These calculated values have been blurred a little, so none is exact

Within approximate HSE06, the 1NN complex of substitutional Zn on the Ga site with the Ti_Ga substitutional defect in monoclinic Ga2O3 is found to have a thermodynamic 0/-1 level above the valence band of 4.31 eV.

Within approximate HSE06, La at a Hf site in polar orthorhombic HfO2 (remark: the host may rearrange around La_Hf(+1)) is found to have a E(+1/0) − E_VBM of 0.83 eV.

Substitutional Mn on the Al sublattice in wurtzite AlN was studied in approximate HSE06, where its E(+2/+1) − E_VBM equals 1.18 eV.

Within approximate HSE06, a nearest-neighbor pair of yttrium replacing a zirconium atom and niobium substituting for zirconium in monoclinic ZrO2 [P21/c] is found to have a -1/-2 ionization level above the VBM of 4.5 eV.